# A fitted model's guesses for possibly hypothetical materials

Compound & Space group & System & Functional & Remark & Result \\
\hline
amorphous ZrO2 with a crystalline Zr3MoC4 overlayer & - & - & ML-r2SCAN meta-GGA & a learned potential made the glass & unrelaxed work of separation 2.07 J/m2 \\
amorphous La0.9Sc0.1O1.5 on InGaAs2 & - & - & ML-r2SCAN with hybrid band edges & a learned potential made the glass; this method failed a lab check & conduction band offset (barrier for electrons) 2.76 eV \\
SrHfO3/PbSn0.5Ti0.5O3 heterostructure, coherently strained to (001)-oriented Sr0.5Pb0.5Hf0.5Sn0.5O3 & - & - & an ML model of a dielectric-dependent hybrid + spin-orbit coupling & this method failed a lab check & valence-band edge of SrHfO3 above that of PbSn0.5Ti0.5O3 -1.23 eV \\
amorphous Si61B34Y5 oxide & - & - & ML-r2SCAN with HSE06's shift & a learned potential made the glass; this method failed a lab check & predicted Tauc bandgap Eg 7.25 eV \\
melt-quenched amorphous B0.84Ca0.16O1.42 & - & - & ML-r2SCAN with HSE06's shift & a learned potential made the glass; this method failed a lab check & predicted Tauc bandgap Eg 7.26 eV \\
LaAl0.25Sc0.75O3/LaAl0.5In0.5O3 heterostructure, coherently strained to (001)-oriented KTaO3 & - & - & an ML model of a dielectric-dependent hybrid + spin-orbit coupling & this method failed a lab check & conduction-band edge of LaAl0.5In0.5O3 above that of LaAl0.25Sc0.75O3 -0.07 eV \\
melt-quenched amorphous SiO2-Lu2O3-B2O3-TiO2 (20.3 mol% Lu2O3, 15.7 mol% TiO2 and 10.5 mol% B2O3, balance SiO2) & - & - & ML-r2SCAN with HSE06's shift & a learned potential made the glass; this method failed a lab check & predicted Tauc bandgap Eg 4.50 eV \\
cesium thallium gallium antimonide Cs2TlGaSb2 & C2/c & - & ML-r2SCAN+rVV10 & - & predicted energy gap 0.40 eV \\
BiSbSe4 & P-1 & v_Bi defect & ML-r2SCAN+rVV10 with HSE06 band edges & further charges may be stable & (-/0) level relative to the valence band maximum 0.47 eV \\
melt-quenched amorphous Sn0.56Zn0.32In0.12O1.62 & - & - & ML-r2SCAN meta-GGA & a learned potential made the glass & dielectric constant κ (static) 14.8 \\
Zn0.6875Cd0.3125Se/ZnSe on Zn0.75Cd0.25Se(001) & - & - & ML-HSE06 + spin-orbit coupling & this method failed a lab check & conduction-band edge of ZnSe above that of Zn0.6875Cd0.3125Se 0.30 eV \\
Na2Cd3F8 & R-3m & - & ML-r2SCAN meta-GGA & - & r2SCAN electronic dielectric constant 2.12 \\
amorphous Al58Hf35Co7 oxide & - & - & ML-r2SCAN with HSE06's shift & a learned potential made the glass; this method failed a lab check & predicted Tauc bandgap Eg 4.83 eV \\
amorphous SiO2/HfO2 with a mixed-oxide dipole layer (50% La, 50% Sn, 3.6×10¹⁴ cations/cm²) & - & - & ML-r2SCAN meta-GGA & a learned potential made the glass; this method failed a lab check; the HfO2 is largely crystalline & threshold voltage shift ΔVth -0.366 V \\
LaGa0.5Sc0.5O3/KTa0.5Nb0.5O3 heterostructure, coherently strained to (001)-oriented CaZr0.75Ti0.25O3 & - & - & an ML model of a dielectric-dependent hybrid + spin-orbit coupling & this method failed a lab check & valence-band edge of LaGa0.5Sc0.5O3 above that of KTa0.5Nb0.5O3 -0.02 eV \\
palladium fluoride PdF5 & C2/c & F vacancy migration, ion charge: -1, path: the easiest & ML-r2SCAN on a learned potential's paths & - & diffusion barrier 0.58 eV \\